Pt2NdF11 (Ibam, no. 72) by ML-HSE06 (remark: 4f levels left out) => estimated energy band gap 3.62 eV